Rough figures, taken from calculations and perturbed at random

Compound, Space group, System, Method, Remark, Result
monoclinic HfO2, P21/c, Ti on Hf's site, approximate HSE06, -, transition level above valence band (0/-1) 3.69 eV
alpha-Al2O3, #167, Cl_O–Zr_Al center, approximate HSE06, Cl_O–Zr_Al(-2) has rearranged away from the named sites; the host may rearrange around Cl_O–Zr_Al(-2); some electrons of Cl_O–Zr_Al(-3) may be the host's own, transition level above valence band (-2/-3) 8.05 eV